Surrogate-model predictions

Task: estimate the ML-predicted HSE06 result for the Mg_Si-Mg_Si complex in zinc-blende SiGe (F-43m) (an ordered alloy).
Answer: E_B (neutral) 0.3 eV

Task: estimate the ML-predicted HSE06 result for Sb atom at an interstitial site [+5] in GeO2 (P42/mnm) (rutile).
Answer: migration barrier 2.1 eV

Task: estimate the surrogate HSE06 result for the Ag_Si substitutional defect directly beside the Fe interstitial in diamond cubic Si (Fd-3m).
Answer: defect-pair binding energy for Ag_Si(0) + Fe_i(+1) → Ag_Si–Fe_i(+1) 0.87 eV

Task: estimate the ML-HSE06 result for N at an O site paired with an O_i interstitial in α-quartz SiO2 (P3221).
Answer: fixed-charge binding energy for N_O(-1) + O_i(0) → N_O–O_i(-1) 1.98 eV

Q: What does surrogate HSE06 give for a nearest-neighbor pair of sulfur replacing an oxygen atom and a S_O substitution in α-Al2O3 (remark: shallow levels aren't counted)?
A: The position of the +4/+3 level above the VBM is 0.89 eV.

Q: What does ML-estimated HSE06 give for the I_O-Ti_Zr pair in monoclinic ZrO2 (P21/c)?
A: The binding energy (positive if they attract) (I_O(+1) + Ti_Zr(0) → I_O–Ti_Zr(+1)) is 0.85 eV.

Task: estimate the estimated HSE06 result for Be on Ga's site next to F on O's site in crystalline InGaZnO4, with Ga and Zn ordered in rows (remark: shallow levels aren't counted).
Answer: ε(+1/0) above the valence band maximum 0.27 eV

Task: estimate the surrogate HSE06 result for substitutional rhenium on the gallium sublattice next to a Be_i interstitial in hexagonal GaN (remark: shallow levels aren't counted).
Answer: position of the +1/0 level above the VBM 2.93 eV

Q: What does ML-estimated HSE06 give for a single Si atom replacing O immediately neighbouring a single F atom replacing O in litharge-type SnO?
A: The neutral complex dissociation energy is 0.26 eV.

Task: estimate the estimated HSE06 result for carbon substituting for scandium paired with a missing scandium atom in cubic Sc2O3 (Ia-3).
Answer: binding energy of the pair in charge state -2 1.75 eV

Task: estimate the estimated HSE06 result for Lu at a Hf site next to N substituting for O in ferroelectric orthorhombic HfO2 (remark: shallow levels aren't counted).
Answer: ε(0/-1) above the valence band maximum 2.15 eV

Q: What does ML-predicted HSE06 give for a single La vacancy with interstitial O as its nearest neighbour in rhombohedral LaAlO3?
A: The binding energy (positive if they attract) (v_La(-1) + O_i(0) → v_La–O_i(-1)) is 2.42 eV.